Machine-learning estimates, not calculations

Within ML-predicted HSE06, the Al_Sn-Li_i pair in α-SnO (space group P4/nmm) is found to have a binding energy, neutral complex from neutral partners of 0.71 eV.

The As_Si-Sc_Si pair in alpha-quartz SiO2 was studied in ML-HSE06 (remark: shallow levels aren't counted), where its +1/0 level, VBM-referenced equals 0.56 eV.

I substituting for N and the Ni_i defect side by side in wurtzite GaN (space group P63mc) was studied in estimated HSE06, where its binding energy for I_N(+2) + Ni_i(+2) → I_N–Ni_i(+4) equals -1.58 eV.

A complex of a N_O substitution and a Te_O substitution in θ-Al2O3 was studied in surrogate HSE06, where its binding energy for N_O(+2) + Te_O(+3) → N_O–Te_O(+5) equals 0.71 eV.

Within ML-predicted HSE06, P substituting for Si beside Mg replacing a Si atom in zinc-blende SiGe (an ordered alloy) (remark: shallow levels aren't counted) is found to have a 0/-1 ionization level above the VBM of 0.1 eV.

Within ML-predicted r2SCAN, vacancy-assisted Sr on Ni sites (with V_Ni) in fcc Ni is found to have a diffusion barrier of 1.68 eV.

Nb migration by the interstitial mechanism in ZnO (space group P63mc) (wurtzite, charge +4) was studied in ML-r2SCAN, where its kinetic barrier to long-range diffusion equals 1.41 eV.

Pt on C's site next to Sb on Si's site in 4H-SiC was studied in ML-estimated HSE06, where its binding energy (positive if they attract) (Pt_C(+1) + Sb_Si(+1) → Pt_C–Sb_Si(+2)) equals -0.16 eV.

Within ML-estimated HSE06, Sn in place of one La atom next to interstitial Cu in hexagonal La2O3 (remark: shallow levels aren't counted) is found to have a thermodynamic +3/+2 level above the valence band of 1.86 eV.

A complex of an As atom occupying a Ti site and Sn in place of one Ti atom in rutile TiO2 (space group P42/mnm) was studied in ML-predicted HSE06, where its complex binding energy for total charge -1 equals -0.01 eV.

Mn occupying one Al site and S occupying one N site side by side in wurtzite AlN was studied in ML-predicted HSE06 (remark: shallow levels aren't counted), where its +2/+1 level relative to the VBM equals 0.62 eV.

Within ML-HSE06, P on Ge's site next to S on Ge's site in diamond-cubic Ge (space group Fd-3m) (remark: shallow levels aren't counted) is found to have a +1/-1 ionization level above the VBM of 0.74 eV.

Within surrogate r2SCAN, vacancy-assisted Pd on Au sites (with V_Au) in Au (fcc) is found to have an activation energy for migration of 0.54 eV.

A vacancy of O next to interstitial Cl in bixbyite Y2O3 was studied in ML-estimated HSE06, where its energy released by the reaction v_O(+2) + Cl_i(+1) → v_O–Cl_i(+3) equals 0.16 eV.

Within ML-estimated HSE06, the 1NN complex of the Al-on-Ga substitution with the Si-on-Ga substitution in zinc-blende GaSb (space group F-43m) is found to have a Fermi-level-dependent binding energy at the valence band's top of 0 eV.

Within surrogate HSE06, the 1NN complex of the P-on-As substitution with one Zn atom in place of a host Ga atom in zinc-blende GaAs is found to have a binding energy associated with P_As(0) + Zn_Ga(-1) → P_As–Zn_Ga(-1) of 0.06 eV.

Within ML-estimated HSE06, Re on Si's site next to Se on N's site in beta-Si3N4 (remark: shallow levels aren't counted) is found to have a +3/+2 thermodynamic level below the CBM of 5.52 eV.

Within surrogate HSE06, substitutional As on the O sublattice paired with a Zr vacancy in HfZrO4 (space group Pc) (an ordered alloy) is found to have a binding energy with the Fermi level at mid-gap of 3 eV.

The first-neighbour pair formed by Zr occupying one Be site and substitutional Lu on the Be site in wurtzite BeO (space group P63mc) was studied in surrogate HSE06, where its energy gain upon Lu_Be(+1) + Zr_Be(+1) → Lu_Be–Zr_Be(+2) equals -0.16 eV.

Mo on the Hf sublattice as a nearest neighbour of the Mn_i defect in monoclinic HfO2 was studied in surrogate HSE06 (remark: shallow levels aren't counted), where its transition level above valence band (+5/+4) equals 1.57 eV.

Within surrogate HSE06, the V_Ga-O_i complex in β-Ga2O3 is found to have a binding energy (positive if they attract) (between neutral defects) of 2.35 eV.

Within ML-HSE06, the Ge_B-Zr_B complex in h-BN (remark: shallow levels aren't counted) is found to have a transition level above valence band (-1/-2) of 5.14 eV.

Within surrogate r2SCAN, the Ta interstitial, q = +2 in GaP (zinc-blende) is found to have a long-range migration barrier of 1.69 eV.

One Sn atom in place of a host Mg atom and Te occupying one O site on neighbouring sites in rock-salt MgO was studied in ML-predicted HSE06 (remark: shallow levels aren't counted), where its ε(+4/+2) above the valence band maximum equals 0.54 eV.